{"compound": "Ag2SiP2", "space_group": "I-42d", "method": "ML-r2SCAN", "estimated Eg [eV]": 0.41}
{"compound": "TaO4", "space_group": "C2/c", "system": "(10-1) surface, from the bulk band edges", "method": "ML-r2SCAN+rVV10", "ionization potential [eV]": 7.48}
{"compound": "C18H15Cl3O2", "space_group": "P-1", "method": "ML-HSE06", "estimated Eg [eV]": 3.91}
{"compound": "Mg4TeSeSO(001) slab", "space_group": "P-1", "method": "an ML model of the study of adsorption in HSE06+D4 (starting from r2SCAN+rVV10's structures)", "E_ads of CO (HSE06+D4) [eV]": -0.42}